{"formula": "Si0.83Mg0.17O1.45N0.26 glass", "xc": "ML-r²SCAN+rVV10", "remark": "a learned potential made the glass", "density ρ [g/cm³]": 2.52}
{"formula": "amorphous In43Hf32La25 oxide", "xc": "ML-r²SCAN+rVV10", "remark": "a learned potential made the glass", "density ρ [g/cm³]": 7.48}
{"formula": "Se58Y22Ge20 glass", "xc": "ML-r²SCAN+rVV10", "remark": "a learned potential made the glass", "density ρ [g/cm³]": 4.86}
{"formula": "ZrO2-Y2O3-HfO2-SiO2 glass (molar ratio 56.1:17:17.5:9.4)", "xc": "ML-r²SCAN+rVV10", "remark": "a learned potential made the glass", "density ρ [g/cm³]": 5.82}
{"formula": "Lu2O3-ZrO2 glass (molar ratio 77:23)", "xc": "ML-r²SCAN+rVV10", "remark": "a learned potential made the glass", "density ρ [g/cm³]": 8.79}
{"formula": "amorphous Ta58Nb33Ge9 oxide", "xc": "ML-r²SCAN+rVV10", "remark": "a learned potential made the glass", "density ρ [g/cm³]": 6.02}
{"formula": "GeO2-ZrO2-BaO glass (molar ratio 70:27:3)", "xc": "ML-r²SCAN+rVV10", "remark": "a learned potential made the glass", "density ρ [g/cm³]": 4.37}
{"formula": "Se62S32Ba6 glass", "xc": "ML-r²SCAN+rVV10", "remark": "a learned potential made the glass", "density ρ [g/cm³]": 3.71}
{"formula": "amorphous Al78Sn22 oxide", "xc": "ML-r²SCAN+rVV10", "remark": "a learned potential made the glass", "density ρ [g/cm³]": 4.20}
{"formula": "La2O3-PbO-HfO2-SiO2 glass (molar ratio 27.4:33.1:21.7:17.8)", "xc": "ML-r²SCAN+rVV10", "remark": "a learned potential made the glass", "density ρ [g/cm³]": 6.97}
{"formula": "amorphous Mo97Al3 oxide", "xc": "ML-r²SCAN+rVV10", "remark": "a learned potential made the glass", "density ρ [g/cm³]": 4.54}
{"formula": "SrO-ZrO2 glass (molar ratio 58:42)", "xc": "ML-r²SCAN+rVV10", "remark": "a learned potential made the glass", "density ρ [g/cm³]": 4.75}